Q: What does ML-r2SCAN+rVV10 with HSE06 band edges give for a TiB2(0001)/La2O2S(0001) Schottky contact (remark: this method failed a lab check)?
A: The n-type Schottky barrier height is 0.7 eV.

Q: What does ML-HSE06 give for a (11-20)-oriented surface of Te2S in P63mc (from the bulk band edges)?
A: The VBM depth below vacuum is 5.5 eV.